Task: estimate the ML-HSE06 result for orthorhombic Sb4ON6 (space group Pnnm).
Answer: electronic dielectric constant 6.16

Q: What does ML-r²SCAN give for tetragonal Sr8Y4Mg2InGa2Ag (space group P4mm)?
A: The compression modulus is 27.9 GPa.

Task: estimate the ML-r²SCAN result for a neutral Ti vacancy in Ti3Te4 (space group C2/m) (Ti-rich).
Answer: formation energy E_f 0.90 eV

Task: estimate the ML-r²SCAN result for Hf3C2Sb (space group P-3m1).
Answer: room-temperature resistivity 23.9 uOhm cm

Q: What does ML-r²SCAN give for tetragonal CaMnMgP (space group P4/nmm)?
A: The shear elastic modulus is 28.3 GPa.

Task: estimate the ML-r2SCAN+rVV10 with HSE06 band edges result for P63mc CdBr2(0001) [4H polytype]/R-3m Sr2NBr(10-14).
Answer: valence band offset of CdBr2 with respect to Sr2NBr -3.33 eV

Q: What does ML-r2SCAN+rVV10 give for rhombohedral Rb4HgAs2 (space group R-3m)?
A: The compression modulus is 15.2 GPa.

Q: What does ML-r2SCAN+rVV10 with HSE06 band edges give for monolayer WSi2N4 on TiTe2 (remark: this method failed a lab check)?
A: The n-type Schottky barrier height is 2.00 eV.

Task: estimate the ML-r2SCAN+rVV10 result for tetragonal CuZn2BS4 (space group I-4).
Answer: compression modulus 101 GPa

Q: What does ML-r2SCAN+D4 give for La2GdIrO7 (space group P-1) (temperature: 300)?
A: The lattice contribution to the thermal conductivity at 300 K (directional average, single isotope per element, r2SCAN + BTE) is 3.5 W/m·K.

Task: estimate the ML-r²SCAN result for Sr2CuO3 (space group P-3m1).
Answer: electronic dielectric constant 4.88

Task: estimate the ML-HSE06 + SOC result for a GaAs/Al0.375Ga0.625As0.0625Sb0.9375 heterostructure on GaAs(001) (remark: this method failed a lab check).
Answer: valence band offset of GaAs with respect to Al0.375Ga0.625As0.0625Sb0.9375 -0.94 eV